crystal & symmetry & method & result \\
\hline
rhombohedral Bi3LuO6 & R-3 & ML-r²SCAN & highest phonon frequency 621 cm-1 \\
hexagonal AsGaSm & P-6m2 & ML-r²SCAN & permittivity at 633 nm (ε2) 15 \\